Rough figures, taken from calculations and perturbed at random

We ran approximate HSE06 on the Vac_O-F_O associate in monoclinic zirconium dioxide (remark: at or just beyond a band edge in HSE06) and found that its trap level E_t − E_v (−/2−) is 5.09 eV.

We ran approximate HSE06 on the Zn_Al-Hf_Al associate in α-aluminum oxide and found that its trap level E_t − E_v (2+/+) is 0.52 eV.

When the Vac_Hf-F_O associate in orthorhombic hafnia in Pca21, no. 29 is calculated with approximate HSE06 (remark: F_O–v_Hf(-5) may not be converged; F_O–v_Hf can rearrange into a lower defect), the trap level E_t − E_v (3−/5−) is 5.91 eV.

When the O_i-Ge_Si associate in 4H-silicon carbide is calculated with approximate HSE06 (remark: at or just beyond a band edge in HSE06), the trap level E_t − E_v (2+/+) is -0.14 eV.